Estimates for ideal, clean interfaces

## orthorhombic BiCuS$_{2}$(001)/orthorhombic RuSb$_{2}$(010)
ML-estimated r2SCAN+rVV10 results
work of separation: 0.47 J/m²

## hexagonal NbB$_{2}$(10$\bar{1}$1)/tetragonal MoSi$_{2}$(101)
ML-estimated r2SCAN+rVV10 results
work of separation: 3.76 J/m²

## cubic CuS$_{2}$(100)/cubic HoS(100)
ML-estimated r2SCAN+rVV10 results
work of separation: 1.64 J/m²

## rock salt-type NaF(110)–Y(0001) interface
ML-estimated r2SCAN+rVV10 results
remark: this method failed a lab check: a work of adhesion's change between two substrates
work of separation: 0.87 J/m²

## Cmcm Hf3AlN(001) on R-3m NaTmS2(0001)
ML-estimated r2SCAN+rVV10 results
remark: this method failed a lab check: work of separation
work of separation: 1.32 J/m²

## rhombohedral GeSb$_{2}$Te$_{4}$(0001)/rhombohedral Bi$_{2}$Te$_{3}$(0001)
ML-estimated r2SCAN+rVV10 results
work of separation: 0.32 J/m²

## cubic GaAs(111)B/cubic ZnSe(111)A
ML-estimated r2SCAN+rVV10 results
work of separation: 1.88 J/m²

## cubic LiGa(111)/tetragonal Sn(101)
ML-estimated r2SCAN+rVV10 results
work of separation: 1.12 J/m²

## Ce(111) on V2C(110) (ζ-Fe2N structure)
ML-estimated r2SCAN+rVV10 results
remark: this method has passed no lab check, and failed one on pairs that react
work of separation: 3.31 J/m²

## trigonal MgBe$_{2}$N$_{2}$(0001)/rhombohedral RbLaO$_{2}$(0001)
ML-estimated r2SCAN+rVV10 results
work of separation: 0.18 J/m²

## Pna21 ZnSiN2(010) on Pnna GeAsSe(001)
ML-estimated r2SCAN+rVV10 results
work of separation: 0.6 J/m²

## orthorhombic Y$_{3}$Ge$_{5}$(001)/cubic VN(100)
ML-estimated r2SCAN+rVV10 results
work of separation: 1.5 J/m²

## cubic VH$_{2}$(111)/trigonal La$_{2}$O$_{3}$(0001)
ML-estimated r2SCAN+rVV10 results
remark: this method failed a lab check: work of separation
work of separation: 0.86 J/m²

## orthorhombic TaB(010)/hexagonal SrP(10$\bar{1}$0)
ML-estimated r2SCAN+rVV10 results
remark: this method failed a lab check: work of separation
work of separation: 2.48 J/m²

## cubic ScAs(100)/orthorhombic Bi$_{2}$SiO$_{5}$(100)
ML-estimated r2SCAN+rVV10 results
remark: this method failed a lab check: work of separation
work of separation: 1.73 J/m²

## Pm-3n V3Si(110) on P2/c MgWO4(010)
ML-estimated r2SCAN+rVV10 results
remark: this method failed a lab check: work of separation
work of separation: 1.97 J/m²

## Im-3m Nb(110) on R-3 Mo3Te4(10-11)
ML-estimated r2SCAN+rVV10 results
work of separation: 2.24 J/m²

## scheelite-type BaWO$_{4}$(001)–Ca(001) interface
ML-estimated r2SCAN+rVV10 results
remark: this method failed a lab check: a work of adhesion's change between two substrates
work of separation: 0.83 J/m²

## hexagonal Sm(0001)/hexagonal Ti$_{2}$AlN(0001)
ML-estimated r2SCAN+rVV10 results
work of separation: 3.2 J/m²

## hexagonal Zn(0001)/rhombohedral NaLuS$_{2}$(0001)
ML-estimated r2SCAN+rVV10 results
remark: this method failed a lab check: work of separation
work of separation: 0.47 J/m²

## hexagonal RhTe(10$\bar{1}$0)/cubic BeS(110)
ML-estimated r2SCAN+rVV10 results
remark: this method failed a lab check: work of separation
work of separation: 0.25 J/m²

## orthorhombic KO(010)/monoclinic Y$_{2}$SiO$_{5}$(10$\bar{1}$)
ML-estimated r2SCAN+rVV10 results
work of separation: 1.12 J/m²

## trigonal Sc$_{2}$C(0001)/cubic TiRu(110)
ML-estimated r2SCAN+rVV10 results
work of separation: 3.58 J/m²

## Pb(111) on MoO2(010) (tugarinovite structure)
ML-estimated r2SCAN+rVV10 results
remark: this method has passed no lab check, and failed one on pairs that react
work of separation: 0.51 J/m²

## Pm-3m CoGa(110) on P4/mmm NbRu(101)
ML-estimated r2SCAN+rVV10 results
work of separation: 4.24 J/m²

## I4/mcm Ni2B(110) on F-43m GaAs(111)B
ML-estimated r2SCAN+rVV10 results
remark: this method failed a lab check: work of separation
work of separation: 3.13 J/m²

## tetragonal Nb$_{4}$N$_{5}$(001)/tetragonal MoO$_{2}$(001)
ML-estimated r2SCAN+rVV10 results
work of separation: 2.66 J/m²

## hexagonal Pr(0001)/monoclinic Pt$_{5}$Se$_{4}$(001)
ML-estimated r2SCAN+rVV10 results
work of separation: 2.85 J/m²

## P4/mmm Sr2Nb5O9(001) on Pnma SrCaGe(001)
ML-estimated r2SCAN+rVV10 results
remark: this method failed a lab check: work of separation
work of separation: 1.53 J/m²

## orthorhombic CaAg(001)/cubic TiIr$_{3}$(100)
ML-estimated r2SCAN+rVV10 results
work of separation: 3.16 J/m²

## monoclinic TaAs$_{2}$(20$\bar{1}$)/trigonal TiS$_{2}$(0001)
ML-estimated r2SCAN+rVV10 results
remark: this method failed a lab check: work of separation
work of separation: 0.51 J/m²

## Fm-3m HoN(100) on P-3m1 CaCd2Sb2(0001)
ML-estimated r2SCAN+rVV10 results
work of separation: 0.72 J/m²